Surrogate-model predictions

compound, functional, remark, separation work [J/m2]
Pm-3m Ti3AlN(110) on Fd-3m Bi2Ru2O7(110), ML-predicted r2SCAN+rVV10, -, 5.65
Fm-3m Al(100) on P-43m Cu3NbS4(100), ML-predicted r2SCAN+rVV10, this method failed a lab check: work of separation, 1
Pm-3m LaB6(111) on P63/mmc Pt2B(0001), ML-predicted r2SCAN+rVV10, -, 2.91
rock-salt ErAs (100) covered by tetragonal MoSi2 (101), ML-predicted r2SCAN+rVV10, -, 1.76
orthorhombic YFeO3 (001) covered by cubic ZrRh3 (110), ML-predicted r2SCAN+rVV10, this method failed a lab check: work of separation, 2.73
cubic RbCl (100) covered by α-MoB (001), ML-predicted r2SCAN+rVV10, this method failed a lab check: work of separation, 0.43
cubic BaSe (100) covered by antifluorite Rh2P (111), ML-predicted r2SCAN+rVV10, this method failed a lab check: work of separation, 1.06
cubic SrTiO3 (110) covered by L12 ScRh3 (110), ML-predicted r2SCAN+rVV10, this method failed a lab check: work of separation, 1.79